* amorphous 63SiO2·20BaO·17ZnO: ML-r2SCAN with HSE06's shift (remark: a learned potential made the glass; this method failed a lab check) estimated Tauc gap 5.36 eV
* Nd2O2S (#164), (01-13) slab, from the bulk band edges: ML-r2SCAN+rVV10 (remark: 4f levels left out) E_vac − E_VBM 5.52 eV
* Li2LaYSe4 (#10), antisite lanthanum on the lithium sublattice (LaLi), under the most favorable growth conditions for the defect: ML-r2SCAN with HSE06 band edges (remark: further charges may be stable) defect formation enthalpy with the Fermi energy at midgap -1.26 eV
* MgCd10Br6Cl4 (Fdd2): ML-DFT (r2SCAN) r2SCAN-BTE orientationally averaged lattice thermal conductivity at 300 K in the isotopically pure limit 0.262 W/mK